Estimates for ideal, clean interfaces

hexagonal La10Si8O3(10-10) on a tetragonal CoPt(101) substrate
functional: surrogate r2SCAN+rVV10
work of interfacial separation: 3.12 J/m2

Cu3Au(111) on top of rock salt-type VC(001)
functional: surrogate r2SCAN+rVV10
remark: this method has passed no lab check, and failed one on pairs that react
work of separation (WoS): 2.18 J/m2

cubic NdSe(100) on a rhombohedral Sb(01-15) substrate
functional: surrogate r2SCAN+rVV10
work of interfacial separation: 0.97 J/m2

bcc Ta(100) on an orthorhombic Ca3AsN(100) substrate
functional: surrogate r2SCAN+rVV10
remark: this method failed a lab check: work of separation
work of interfacial separation: 1.63 J/m2

Fm-3m PbS(100) on R-3m AgScO2(0001)
functional: surrogate r2SCAN+rVV10
work of interfacial separation: 1.38 J/m2

hexagonal Nb2AlC(0001) on a cubic LaNi2(100) substrate
functional: surrogate r2SCAN+rVV10
work of interfacial separation: 3.95 J/m2

rhombohedral NiS(10-11) on a L12 NbIr3(110) substrate
functional: surrogate r2SCAN+rVV10
work of interfacial separation: 3.02 J/m2

Na(110) on Al-ended Ta2AlC(0001) (211 MAX structure)
functional: surrogate r2SCAN+rVV10
remark: this method has passed no lab check, and failed one on pairs that react
work of separation (WoS): 1.16 J/m2

Sn(100) on YAlO3(010) (orthorhombic perovskite structure)
functional: surrogate r2SCAN+rVV10
remark: this method failed a lab check: a work of adhesion's change between two substrates
work of separation (WoS): 1.25 J/m2

rhombohedral Cs2O(10-14) on a tetragonal LaCuOSe(102) substrate
functional: surrogate r2SCAN+rVV10
work of interfacial separation: 0.72 J/m2

P63/mmc Re(0001) on Pm-3n W(111)
functional: surrogate r2SCAN+rVV10
work of interfacial separation: 5.73 J/m2

B2 HoRh(110) on a hexagonal YB2(10-10) substrate
functional: surrogate r2SCAN+rVV10
work of interfacial separation: 3.82 J/m2

L10 MnPt(101) on a hexagonal MoTe2(0001) substrate
functional: surrogate r2SCAN+rVV10
remark: this method failed a lab check: work of separation
work of interfacial separation: 0.94 J/m2

Fm-3m Pt(111) on I4/mmm NbPd3(112)
functional: surrogate r2SCAN+rVV10
work of interfacial separation: 4.88 J/m2

tetragonal CuAu(001) on a L12 ThRh3(100) substrate
functional: surrogate r2SCAN+rVV10
work of interfacial separation: 4.89 J/m2

La(111) on top of molybdite-type MoO3(100)
functional: surrogate r2SCAN+rVV10
remark: this method failed a lab check: a work of adhesion's change between two substrates
work of separation (WoS): 4.78 J/m2

Pm-3m ScPt(110) on Fm-3m Cs2GeF6(110)
functional: surrogate r2SCAN+rVV10
remark: this method failed a lab check: work of separation
work of interfacial separation: 0.78 J/m2

tetragonal ZrO2(001) on a rhombohedral ZnGeO3(0001) substrate
functional: surrogate r2SCAN+rVV10
work of interfacial separation: 0.77 J/m2

β′-NbRu(101) on an orthorhombic NiSi(001) substrate
functional: surrogate r2SCAN+rVV10
work of interfacial separation: 4.12 J/m2

cubic Fe(100) on a body-centered tetragonal In(110) substrate
functional: surrogate r2SCAN+rVV10
work of interfacial separation: 2.73 J/m2

cubic Fe(110) on a tetragonal Ta3B2(100) substrate
functional: surrogate r2SCAN+rVV10
work of interfacial separation: 4.99 J/m2

P-3m1 Ni2In3(01-11) on Imm2 SrSi6N8(100)
functional: surrogate r2SCAN+rVV10
remark: this method failed a lab check: work of separation
work of interfacial separation: 1.65 J/m2

orthorhombic Zn2SnO4(001) [spinel (100)] on a zinc-blende ZnTe(100) substrate
functional: surrogate r2SCAN+rVV10
work of interfacial separation: 1.33 J/m2

P42/n Hf3Ge(100) on Fm-3m LaMg3(100)
functional: surrogate r2SCAN+rVV10
work of interfacial separation: 2.5 J/m2

orthorhombic PdGe(011) on a bcc V(111) substrate
functional: surrogate r2SCAN+rVV10
work of interfacial separation: 4.03 J/m2

Os(0001) on top of TaN-terminated TaN(10−11) (tungsten carbide type)
functional: surrogate r2SCAN+rVV10
remark: this method has passed no lab check, and failed one on pairs that react
work of separation (WoS): 4.06 J/m2

Pm-3m YbIn(111) on P42/mnm IrO2(110)
functional: surrogate r2SCAN+rVV10
work of interfacial separation: 3.32 J/m2

orthorhombic IrGe(001) on an orthorhombic Bi2TeO6(010) substrate
functional: surrogate r2SCAN+rVV10
remark: this method failed a lab check: work of separation
work of interfacial separation: 1.65 J/m2

orthorhombic LaFeO3(100) on a cubic Si(100) substrate
functional: surrogate r2SCAN+rVV10
work of interfacial separation: 2.13 J/m2

hexagonal MgB2(10-10) on a tetragonal MgH2(101) substrate
functional: surrogate r2SCAN+rVV10
remark: this method failed a lab check: work of separation
work of interfacial separation: 3.06 J/m2

Cu(111) on top of Co2Si-type Ni2Si(100)
functional: surrogate r2SCAN+rVV10
remark: this method has passed no lab check, and failed one on pairs that react
work of separation (WoS): 3.12 J/m2

monoclinic Cu2GeSe3(010) on a tetragonal SnO(001) substrate
functional: surrogate r2SCAN+rVV10
work of interfacial separation: 0.48 J/m2